Calculated results with some random noise added

hafnium oxide [Pca21], defect pair of substitutional silicon on the hafnium site and substitutional zirconium on the hafnium site / approximate HSE06 hybrid DFT / binding energy (positive if they attract) (Si_Hf(+1) + Zr_Hf(0) → Si_Hf–Zr_Hf(+1)) 0.21 eV